crystal	space group	functional	sub-bandgap reflectance
S4SeW	Cmm2	ML-HSE06	0.214
O6Se2Sn	P2_1/c	ML-r2SCAN	0.087
MnO9Sn2Sr3	P-3m1	ML-r2SCAN+U and HSE06	0.130
ZnCoS2	P-4m2	ML-r2SCAN+U+rVV10 and HSE06	0.172
Ba2LuNbO6	C2/m	ML-HSE06	0.121
Rb6AcSc2AsS10	Ibca	ML-HSE06	0.119
Br2F2Si	C2/c	ML-HSE06	0.0457
F3OSc	P4_1	ML-HSE06	0.0373
KInH4	Pnma	ML-r2SCAN	0.0671
Al6O12SZn4	I-43m	ML-r2SCAN	0.068
O30P6Pd2Ru4U3	P-1	ML-HSE06	0.117
Ba3S7Zr2	P3_2	ML-HSE06	0.187
F4H2RbTl	I-43m	ML-HSE06	0.0424
As2Ca2CuO8	C2/m	ML-r2SCAN and HSE06	0.069
Nd4S3Cl6	C2/c	ML-HSE06	0.132
As2Br2Zn	R-3m	ML-HSE06	0.192
SrHCl	P4/nmm	ML-HSE06	0.084
Ge3O9SnTl2	P6_3/m	ML-HSE06	0.094
O8Te2Zr	P2	ML-r2SCAN and HSE06	0.099
MgS4ScV	Imma	ML-HSE06	0.171
Ba2TeS	R-3m	ML-HSE06	0.140
AgCd4LiS8Y2	I-42m	ML-r2SCAN	0.160
Cd3H24K4Na2Zn6	P-1	ML-HSE06	0.079
I4Os	Cmmm	ML-r2SCAN+rVV10 and HSE06	0.202
O13Pb4Sb3Tl	C2/c	ML-r2SCAN	0.158
Au2CaO8Pb4	I4/mmm	ML-HSE06	0.164
Cd2F8Hf	C2/m	ML-HSE06	0.0428
K2Se3	Cmc2_1	ML-HSE06	0.152
BiInTe3	Ama2	ML-r2SCAN and r2SCAN+rVV10	0.308
H2KNO3S	P2_1/c	ML-r2SCAN	0.0417
O6PtSrTe	P312	ML-r2SCAN	0.113
AsFr2PSe4	P1	ML-HSE06	0.126